Surrogate-model predictions

At the ML-predicted r²SCAN+rVV10 level, a P3̄m1 Ti₂O(101̄0)/Pnnm CuSe₂(010) junction shows a W_sep of 4.45 J/m².
At the ML-predicted r²SCAN+rVV10 level, Y(0001)/rock salt-structured NbN(001) (remark: this method has passed no lab check, and failed one on pairs that react) shows a W_sep of 2.68 J/m².
According to ML-predicted r²SCAN+rVV10, P63/mmc MnSb(10-10) on Pnnm InS(010) (remark: this method failed a lab check: work of separation) has a W_sep of 1.12 J/m².
According to ML-predicted r²SCAN+rVV10, a Pm3̄m HoTl(111)/Pm3̄m AuZn(100) junction has a W_sep of 2.56 J/m².
According to ML-predicted r²SCAN+rVV10, In(101)/N-ended antiperovskite-structured Ti₃AlN(111) (remark: this method has passed no lab check, and failed one on pairs that react) has a W_sep of 1.52 J/m².
According to ML-predicted r²SCAN+rVV10, an I4/mmm HfH₂(101)/Pnma CaSnO₃(010) junction (remark: this method failed a lab check: work of separation) has a W_sep of 2.42 J/m².
According to ML-predicted r²SCAN+rVV10, a P4/mmm MnIr(101)/F4̄3m CdTe(111)B junction (remark: this method failed a lab check: work of separation) has a W_sep of 1.65 J/m².
At the ML-predicted r²SCAN+rVV10 level, a C2/c Y₂SiO₅(201̄)/P2₁2₁2₁ Ag₂GeO₃(001) junction shows a W_sep of 1.47 J/m².
At the ML-predicted r²SCAN+rVV10 level, a Pnma BaCu₂Se₂(001)/P2₁/m PbTi₃O₇(001) junction shows a W_sep of 0.8 J/m².
At the ML-predicted r²SCAN+rVV10 level, a Fm3̄m ScS(100)/P4̄3m Cu₃TaS₄(100) junction (remark: this method failed a lab check: work of separation) shows a W_sep of 1.32 J/m².
According to ML-predicted r²SCAN+rVV10, a Cmcm Hf₃AlN(001)/P4mm PbTiO₃(100) junction (remark: this method failed a lab check: work of separation) has a W_sep of 2.83 J/m².
At the ML-predicted r²SCAN+rVV10 level, a Pm3̄m FeNi₃(100)/Fm3̄m Cu(111) junction shows a W_sep of 3.88 J/m².
At the ML-predicted r²SCAN+rVV10 level, a Pm3̄m BaMoO₃(110)/Im3̄m Ta(100) junction shows a W_sep of 3.02 J/m².
According to ML-predicted r²SCAN+rVV10, Tl(0001)/ζ-Fe2N-structured V₂C(111) (remark: this method has passed no lab check, and failed one on pairs that react) has a W_sep of 1.87 J/m².
According to ML-predicted r²SCAN+rVV10, a Fm3̄m TaN(100)/Pa3̄ MgTe₂(100) junction (remark: this method failed a lab check: work of separation) has a W_sep of 0.96 J/m².
According to ML-predicted r²SCAN+rVV10, a P4/mmm NbIr(101)/Fm3̄m TiN(100) junction has a W_sep of 3.19 J/m².